Estimated by a model fitted to DFT

ML-estimated HSE06 gives the F_i-K_i complex in wurtzite GaN (P63mc) a binding energy (positive if they attract) (between neutral defects) of 3.39 eV.

ML-predicted HSE06 gives Sc on Ga's site next to a vacancy of Ga in zinc-blende GaAs a defect-pair binding energy for Sc_Ga(0) + v_Ga(-2) → Sc_Ga–v_Ga(-2) of 0.16 eV.

ML-predicted HSE06 predicts that the first-neighbour pair formed by Ta on the Hf sublattice and interstitial Cr in monoclinic HfO2 (remark: shallow levels aren't counted) has a transition level above valence band (+3/+2) of 2.58 eV.

ML-HSE06 gives Ga on Al's site next to Sr on Al's site in w-AlN a binding energy (positive if they attract) (Ga_Al(0) + Sr_Al(-1) → Ga_Al–Sr_Al(-1)) of -0.03 eV.

ML-predicted HSE06 predicts that the nearest-neighbour configuration of Al substituting for C and Na at an interstitial site in zinc-blende SiC (remark: shallow levels aren't counted) has a transition level for +2/+1 relative to the VBM of 0.48 eV.

ML-estimated HSE06 predicts that K on C's site next to S on C's site in diamond has a binding energy associated with K_C(-2) + S_C(+1) → K_C–S_C(-1) of 5.61 eV.

ML-estimated HSE06 gives an interstitial Fe atom in the first coordination shell of W on the Zr sublattice in monoclinic ZrO2 (P21/c) (remark: shallow levels aren't counted) a transition level above valence band (+5/+4) of 1.1 eV.

ML-predicted HSE06 predicts that a complex of Sc at a Hf site and Zn on the Zr site in HfZrO4 (Pc) (an ordered alloy) (remark: shallow levels aren't counted) has a transition level below conduction band (0/-1) of 4.58 eV.